Estimates, from a fitted model

Columns: ML-estimated lattice thermal conductivity [W/(m K)]; ML-estimated volume per atom [Å³ per atom]; ML-estimated total thermal conductivity [W/m·K]; ML-estimated bulk modulus B [GPa]; ML-estimated Debye temperature [kelvin]
Ag0.9CrHg0.1Se2 (space group I-42d, No. 122) = 0.53 20.8 0.62 63 182
TiOS (space group P-3m1, No. 164) = 3.9 15.10 5.1 73 417
Ca0.89Co3.68Mn0.32As12.02 = 3.9 17.38 3.06 111 374
Co0.98SbNb0.85Ge0.02 = 4.2 17.63 7.3 151 364
Y6Bi4PbO16 = 1.2 15.21 1.33 90 336
BaCu3.94Ta0.06As2 = 1.4 18.19 8.3 69 238
NbCuP = 5.2 13.84 8.1 167 388
NaCdSbS4 = 1.2 25.2 1.04 25.0 197
LuAgC = 9 15.80 4.48 128 294
Ba0.94Sr0.06Fe2As2 = 3.6 20.5 2.38 67 292
S0.735Se0.245Mn0.96P = 7.5 16.63 5.5 64 381
Ti0.82Ta0.085Fe0.015Al1.08 = 10 16.22 22.8 117 511
GaIrSe = 11 17.99 8.4 124 270
NdCoSb = 3.3 21.9 1.84 86 260
Cu0.01Bi2O2.9S0.1 = 0.67 16.73 1.02 52 223
HoMo6Se8 = 2.2 20.2 1.41 80 260
Zn0.986Te0.755Sb0.0518Ga0.2072 = 3.5 26.4 2.93 46.8 224
Ca2CuGe3 = 3.5 21.7 14.7 59 329
Nb0.8Co0.3Ni0.7Sb = 3.5 17.88 4.56 135 312
CsPrZnS3 = 1.2 28.1 0.93 29.9 213
ZrCo0.69Ir0.31Sb = 10 19.21 10.5 142 351